Estimated by a model fitted to DFT

According to ML-predicted HSE06, the Cr<sub>i</sub>–Ge<sub>B</sub> pair in h-boron nitride has an E<sub>b</sub> (Ge<sub>B</sub><sup>+1</sup> + Cr<sub>i</sub><sup>+1</sup> → (Ge<sub>B</sub>–Cr<sub>i</sub>)<sup>+2</sup>, positive = bound) of -0.44 eV.
At the ML-predicted HSE06 level, the Ti<sub>Mo</sub>–Nb<sub>Mo</sub> pair in molybdenite (molybdenum disulphide) (P6<sub>3</sub>/mmc, No. 194) shows an E<sub>b</sub> (Nb<sub>Mo</sub><sup>-1</sup> + Ti<sub>Mo</sub><sup>-2</sup> → (Nb<sub>Mo</sub>–Ti<sub>Mo</sub>)<sup>-3</sup>, positive = bound) of -1.02 eV.
At the surrogate HSE06 level, the Y<sub>Ga</sub>–Sn<sub>Ga</sub> pair in InGaZnO<sub>4</sub> (IGZO) (P2/m, No. 10) (an ordered alloy) shows an E<sub>b</sub> (Sn<sub>Ga</sub><sup>+1</sup> + Y<sub>Ga</sub><sup>0</sup> → (Sn<sub>Ga</sub>–Y<sub>Ga</sub>)<sup>+1</sup>, positive = bound) of 0.03 eV.
According to surrogate r²SCAN, germanium diffusing interstitially in zircon-type hafnium orthosilicate (q=+2) has a migration barrier of 0.78 eV.
At the ML-estimated HSE06 level, the Mo<sub>Ga</sub>–Cl<sub>N</sub> pair in wurtzite gallium(III) nitride (P6<sub>3</sub>mc, No. 186) shows an E<sub>b</sub> (Fermi energy at the valence band edge, positive = bound) of -2.57 eV.
According to surrogate HSE06, the F<sub>i</sub>–Lu<sub>Hf</sub> pair in HfO<sub>2</sub> (hafnia) (Pca2<sub>1</sub>, No. 29) has an E<sub>b</sub> (Lu<sub>Hf</sub><sup>-1</sup> + F<sub>i</sub><sup>+1</sup> → (Lu<sub>Hf</sub>–F<sub>i</sub>)<sup>0</sup>, positive = bound) of 0.74 eV.
At the ML-estimated r²SCAN level, nickel diffusing interstitially in diamond-cubic silicon (q=+1) shows a migration barrier of 0.23 eV.
According to estimated r²SCAN, gold diffusing interstitially in diamond-cubic germanium (q=+1) has a migration barrier of 0.2 eV.
At the surrogate HSE06 level, the Cr<sub>i</sub>–Ge<sub>Ga</sub> pair in β-gallium(III) oxide shows an E<sub>b</sub> (Ge<sub>Ga</sub><sup>+1</sup> + Cr<sub>i</sub><sup>+2</sup> → (Ge<sub>Ga</sub>–Cr<sub>i</sub>)<sup>+3</sup>, positive = bound) of -0.78 eV.
At the ML-estimated HSE06 level, the Li<sub>i</sub>–C<sub>i</sub> pair in 4H-silicon carbide shows an E<sub>b</sub> (C<sub>i</sub><sup>0</sup> + Li<sub>i</sub><sup>+1</sup> → (C<sub>i</sub>–Li<sub>i</sub>)<sup>+1</sup>, positive = bound) of 1.03 eV.
At the ML-estimated HSE06 level, argon diffusing interstitially in wurtzite aluminum nitride (q=0) shows a migration barrier of 1.14 eV.
At the estimated HSE06 level, the Sc<sub>W</sub>–Ga<sub>W</sub> pair in 2H-tungsten diselenide (P6<sub>3</sub>/mmc, No. 194) (remark: shallow levels aren't counted) shows an acceptor level (0/-1) above E<sub>v</sub> of 0.33 eV.